Surrogate-model predictions

| Compound | Theory | Remark | Ideal work of separation (W_sep) [J m⁻²] |
|---|---|---|---|
| film of cubic YPt3(100) on cubic YMg(110) | ML-estimated r2SCAN+rVV10 | - | 4.5 |
| film of cubic SrTl(111) on rhombohedral YOF(0001) | ML-estimated r2SCAN+rVV10 | this method failed a lab check: work of separation | 0.5 |